Values estimated by a neural network for known or invented materials

With ML-r2SCAN+rVV10 with HSE06 band edges, we obtain for InSb(111)A (F-43m)/AlAs(110) (F-43m) a valence offset (film less substrate) of 1.0 eV.
With ML-r2SCAN+rVV10 with HSE06 band edges, we obtain for ZnO(10-10) (P6$_{3}$mc)/LiC(112) (Immm), coincidence cell 4 a valence offset (film less substrate) of 0.5 eV.
Calculations on CaTiO$_{3}$(010) (Pnma)/Si(110) (Fd-3m), coincidence cell 2 with ML-r2SCAN+rVV10 with HSE06 band edges yield a valence offset (film less substrate) of -3.0 eV.
With ML-r2SCAN+rVV10 with HSE06 band edges, we obtain for CaPdF$_{6}$(01-12) (R-3)/Ga$_{2}$O$_{3}$(01-12) (R-3c) a valence offset (film less substrate) of -1.3 eV.
Calculations on Fm-3m CsF(100) on Fm-3m CaTe(100) with ML-r2SCAN+rVV10 with HSE06 band edges yield a valence offset (film less substrate) of -5.1 eV.
With ML-r2SCAN+rVV10 with HSE06 band edges, we obtain for ZnO(10-10) (P6$_{3}$mc)/Cu$_{2}$MgSiS$_{4}$(110) (Pmn2$_{1}$) a valence offset (film less substrate) of -1.5 eV.
With ML-r2SCAN+rVV10 with HSE06 band edges, we obtain for R-3m CsICl2(01-12) on R-3m Bi2Se3(0001) a valence offset (film less substrate) of -1.0 eV.
Calculations on P2/c MgWO4(010) on I-42m Ag2BaGeS4(110) with ML-r2SCAN+rVV10 with HSE06 band edges yield a valence offset (film less substrate) of -3.3 eV.
Calculations on InSe(0001) (P6$_{3}$/mmc)/ZnTe(100) (F-43m), coincidence cell 2 with ML-r2SCAN+rVV10 with HSE06 band edges yield a valence offset (film less substrate) of -1.2 eV.
Calculations on InSe(0001) (R3m)/YCuS$_{2}$(100) (Pnma) with ML-r2SCAN+rVV10 with HSE06 band edges yield a valence offset (film less substrate) of 0.4 eV.
Calculations on MgSiN$_{2}$(120) (Pna2$_{1}$)/LaAlO$_{3}$(01-12) (R-3c) with ML-r2SCAN+rVV10 with HSE06 band edges yield a valence offset (film less substrate) of 0.7 eV.
With ML-r2SCAN+rVV10 with HSE06 band edges, we obtain for Ca$_{2}$Al$_{2}$O$_{5}$(010) (Ima2)/MoTe$_{2}$(0001) (P6$_{3}$/mmc) a valence offset (film less substrate) of -1.9 eV.